Surrogate-model predictions

With estimated HSE06, we obtain for a single Fe atom replacing Al in the first coordination shell of the O_i defect in α-Al2O3 (remark: shallow levels aren't counted) an energy of the -3/-4 transition below the conduction band bottom of 0.08 eV.
Calculations on the Mn-on-Hf substitution immediately neighbouring the Ta-on-Hf substitution in monoclinic HfO2 in P21/c with ML-estimated HSE06 yield a pair binding energy at total charge +1 of 0.09 eV.
Calculations on W atom at an interstitial site carrying total charge 0 in ZrO2 (monoclinic) with estimated r2SCAN yield a long-range migration barrier of 2.82 eV.
With ML-predicted HSE06, we obtain for the nearest-neighbour configuration of the O_i defect and a single Ge atom replacing C in 4H-SiC (remark: shallow levels aren't counted) a E(+1/0) − E_VBM of 0.78 eV.